At the ML-DD-RSH-CAM level, Fe on Li's site in LiBeN [P21/c] (remark: further charges may be stable) shows a transition level above valence band (+1/0) of 3.8 eV.
According to ML-BEEF-vdW, on RPBE's structures, the (010) face of BaCo2In3 [#63] has an adsorption energy of OOH by BEEF-vdW of 2.2 eV.
According to ML-r2SCAN meta-GGA, amorphous Mg59Si34Sc7 oxide (remark: a learned potential made the glass) has a predicted gap with tail states of 4.2 eV.
At the ML-r2SCAN+rVV10 level, amorphous Al0.87Ba0.13O0.873N0.374 (remark: a learned potential made the glass) shows a Young's modulus of 137 GPa.
At the ML-r2SCAN meta-GGA level, Na5NdW4O16 [#88] shows a formation energy of -2.5 eV/atom.
At the ML model of the study of adsorption in HSE06+D4 (starting from r2SCAN's structures) level, the (001) face of HfGeTe3 [#62] shows an adsorption energy of O by HSE06+D4 of 1.0 eV.
According to ML-r2SCAN meta-GGA, Ca3Zn8Cu2Au2 [C2/m] has a formation energy of -0.3 eV/atom.
According to an ML model of a dielectric-dependent hybrid+SOC, the BaTiO3–PbSnO3 heterointerface, pseudomorphic on SrTiO3(001) (remark: this method failed a lab check) has an electron barrier from the first layer into the second of 0.2 eV.
According to ML-DD-RSH-CAM, a V_As center in BaCa2As2 [#164] (remark: further charges may be stable) has a transition level above valence band (+1/0) of 2.3 eV.
At the ML-r2SCAN+U level, Ca2CoF7 [#62] shows a hole mass of 29 m_e.
According to ML-r2SCAN+rVV10, KPaMnBi6Te13 [#4] has a mean electron effective mass of 3 m_e.
At the ML-HSE06+SOC level, the InxAl1−xSb (x = 0.0625)–Al0.125Ga0.875As0.125Sb0.875 heterointerface, pseudomorphic on InAs(001) (remark: this method failed a lab check) shows a hole barrier from the first layer into the second of -0.3 eV.
At the ML-r2SCAN meta-GGA level, the (100) face of Zn2Hg4Te6S9 [#5] shows an ionization energy of 5.5 eV.
According to ML-r2SCAN+U, the (100) face of LaV(PO4)2 [#5] (from the bulk band edges) has an ionization energy of 7.4 eV.
At the ML-r2SCAN meta-GGA level, a N_O center in SiO2 [#154] (remark: further charges may be stable) shows a transition level above valence band (0/-1) of 3.7 eV.
At the ML-r2SCAN+U level, SrTi2O4 [#62] shows a hole mass of 9 m_e.